Neural-network predictions for possibly hypothetical materials (not simulated directly)

Formula, Symmetry, Case, Method, Remark, Result
Ba3Sr2Mo5O20, "R3, #146", Ba interstitial, ML-r2SCAN with HSE06 band edges, further charges may be stable, trap level Et − Ev (0/1+) 4.30 eV
amorphous SiO2/HfO2 with an oxide layer of 75% Pr and 25% Li, -, -, ML-r²SCAN, a learned potential made the glass; this method failed a lab check; the HfO2 is largely crystalline, ΔVt -0.718 V
"amorphous aluminum-nitrogen (74 at.% Al and 26 at.% N, density 2.579 g/cm³)", -, -, ML-r2SCAN+rVV10, a learned potential made the glass, tensile modulus 162 GPa
FrTcF8, "P4/nmm, #129", Fr interstitial, ML-HSE, further charges may be stable, trap level Et − Ev (1-/0) 3.34 eV
(110) Ru2P2S surface, "P21, #4", -, ML-RPBE, -, "COOH adsorption energy using the revised PBE functional of Hammer, Hansen and Nørskov -0.61 eV"
Sr2Ag3US6, "C2/m, #12", "U-site vacancy, optimal growth conditions for forming the defect", ML-r2SCAN+rVV10 with HSE06 band edges, further charges may be stable, defect formation energy at mid-gap 2.46 eV
Sc2Ge2WN6, P222, -, ML-r2SCAN+rVV10, -, shear modulus μ 93 GPa
V18Cr3Fe21Ge7, "P42/n, #86", -, ML-r²SCAN, -, bulk elastic modulus 146 GPa
(001) Zr4NbZn3 surface, "P4/mmm, #123", -, ML-RPBE, -, "CO adsorption energy using the revised PBE functional of Hammer, Hansen and Nørskov -2.96 eV"
Mg3BeTe4, P-43m, Te vacancy, ML-r2SCAN+rVV10 with HSE06 band edges, further charges may be stable, trap level Et − Ev (1-/0) 2.67 eV
amorphous Al52Hf24Ti12Mg12 oxide, -, -, ML-r²SCAN, a learned potential made the glass, low-frequency dielectric constant 13.2
CaPd3Al5, "Cmcm, #63", -, ML-r²SCAN, -, unscreened plasma frequency 4.66 eV
cubic Ta(110)/cubic BaS(100), -, -, ML-r2SCAN+rVV10 with HSE06 band edges, this method failed a lab check, ΦBn 0.02 eV
TiO2(112) [I41/amd]/tetragonal MnF2(110), -, -, ML-r2SCAN+rVV10, this method failed a lab check, ideal work of separation 1.08 J/m2
Hf2AlN, "R3m, #160", "neutral N-site vacancy, N-rich growth conditions", ML-r²SCAN, -, defect formation enthalpy ΔHf 4.59 eV
AgZn2InTe4, "I-42m, #121", "paired In-on-Zn and Zn-on-In antisites, charge: 0", ML-r2SCAN+rVV10, -, swap energy ΔE_swap for two nearby atoms 0.13 eV
Ag2CdSiO3Se, "P1, #1", temperature: 300, ML-r2SCAN+rVV10, -, direction-averaged phonon thermal conductivity of the isotopically pure crystal at 300 K from the Boltzmann transport equation with r2SCAN 0.54 W/m-K
Sc2RuRh3, P63/mmc, (20-23) surface, ML-r²SCAN, -, surface energy 2.16 J/m2
NdAgTe2, "P-421m, #113", -, ML-HSE, -, ε∞ 9.2
cubic NbC(100)/rhombohedral Sb2Te3(0001), -, -, ML-r2SCAN+rVV10, this method failed a lab check, ideal work of separation 0.60 J/m2
InAlVF6, P312, (2-1-14) surface, ML-r2SCAN+U, -, surface energy 0.38 J/m2
a-La-Hf-Al-O (cation ratio La:Hf:Al = 52:28:20), -, -, ML-r²SCAN, a learned potential made the glass, low-frequency dielectric constant 20.7
(02-21) Ba9AgBi7Au7 surface, "R-3m, #166", -, ML-r2SCAN+rVV10, -, surface energy 0.66 J/m2
CsTa3O6, R3, Cs vacancy, ML-r2SCAN with HSE06 band edges, further charges may be stable, trap level Et − Ev (1-/0) 0.22 eV